Machine-learning estimates, not calculations

formula	functional	remark	work of separation [J m⁻²]
cubic MgTe2 (100)/cubic Lu2Ti2O7 (100) junction	ML-r2SCAN+rVV10	-	0.89
cubic Ca (100)/hexagonal ZrTe (10-10) junction	ML-r2SCAN+rVV10	-	1.46
HfSiO4 (100)–TiN (001) interface	ML-r2SCAN+rVV10	this method failed a lab check: a work of adhesion's change between two substrates	0.77
GaN (10−10)–La (111) interface	ML-r2SCAN+rVV10	this method failed its lab check	2.64
Fd-3m LaNi2(111) on Fd-3m LuRh2(111)	ML-r2SCAN+rVV10	-	3.8
cubic HfN (100)/cubic Ag2O (100) junction	ML-r2SCAN+rVV10	this method failed a lab check: work of separation	3.69
tetragonal HfO2 (001)/rhombohedral SbI3 (10-11) junction	ML-r2SCAN+rVV10	-	0.51
tetragonal Hf3Si2 (110)/hexagonal Ru7B3 (10-10) junction	ML-r2SCAN+rVV10	-	5.69
tetragonal Zr2Ni (211)/cubic Ag (100) junction	ML-r2SCAN+rVV10	-	2.8
P42/nmc Nb4O5(201) on P3121 BaZnO2(10-10)	ML-r2SCAN+rVV10	this method failed a lab check: work of separation	1.9
rhombohedral LiPb (11-20)/tetragonal Bi2O2Se (103) junction	ML-r2SCAN+rVV10	this method failed a lab check: work of separation	0.94
triclinic Nb2Se9 (001)/hexagonal InN (11-20) junction	ML-r2SCAN+rVV10	-	0.64
cubic Ag (111)/trigonal ZrS2 (0001) junction	ML-r2SCAN+rVV10	this method failed a lab check: work of separation	0.76
cubic Pt (100)/orthorhombic Zr3AlN (001) junction	ML-r2SCAN+rVV10	-	5.82
I4/mcm CuAl2(110) on F-43m AlAs(110)	ML-r2SCAN+rVV10	this method failed a lab check: work of separation	1.15
trigonal Ta2C (01-11)/orthorhombic InS (010) junction	ML-r2SCAN+rVV10	this method failed a lab check: work of separation	2.71
Pm-3m PrB6(111) on P63/mmc K3P(10-10)	ML-r2SCAN+rVV10	this method failed a lab check: work of separation	0.72
hexagonal LaCu2 (0001)/trigonal Li2CeP2 (0001) junction	ML-r2SCAN+rVV10	this method failed a lab check: work of separation	1.74
Fd-3m ScNi2(110) on Pm-3m TiRe(100)	ML-r2SCAN+rVV10	-	4.97
Cmcm ScGe(111) on Pm-3m YAg(100)	ML-r2SCAN+rVV10	-	2.11
Pm-3m LaPd3(100) on Fm-3m Pt(100)	ML-r2SCAN+rVV10	-	3.97
P-3m1 Nd2O3(01-11) on P2/c ScTaO4(010)	ML-r2SCAN+rVV10	-	1.37
orthorhombic Cu2MgSiSe4 (010)/orthorhombic CaCl2 (010) junction	ML-r2SCAN+rVV10	-	0.39
Fm-3m Pt(110) on P63/mmc InSe(0001)	ML-r2SCAN+rVV10	this method failed a lab check: work of separation	1.27
Nb2C (0001)–Sc (0001) interface	ML-r2SCAN+rVV10	this method has passed no lab check, and failed one on pairs that react	3.93
tetragonal WSi2 (110)/cubic Na2O (110) junction	ML-r2SCAN+rVV10	this method failed a lab check: work of separation	1.53
hexagonal Co (0001)/tetragonal ZnAl2Se4 (100) junction	ML-r2SCAN+rVV10	this method failed a lab check: work of separation	1.25
cubic TbMg (100)/monoclinic SrNb2O6 (010) junction	ML-r2SCAN+rVV10	this method failed a lab check: work of separation	2.53
hexagonal ZrNi3 (10-10)/tetragonal Sr4As2O (110) junction	ML-r2SCAN+rVV10	this method failed a lab check: work of separation	1.67
trigonal SrMg2Sb2 (0001)/tetragonal AlGaAs2 (100) [zincblende (110)] junction	ML-r2SCAN+rVV10	-	0.84
Hf(0001) on C-ended WC(0001) (tungsten carbide structure)	ML-r2SCAN+rVV10	this method has passed no lab check, and failed one on pairs that react	8.07
P-3m1 Sc2C(0001) on Imma BaAg2(011)	ML-r2SCAN+rVV10	-	1.53